Machine-learning estimates, not calculations

4H-SiC, interstitial N complexed with an Al atom occupying a Si lattice site / ML-hybrid DFT (HSE06) (remark: shallow levels aren't counted) / E_CBM - E(2-/-) 0.49 eV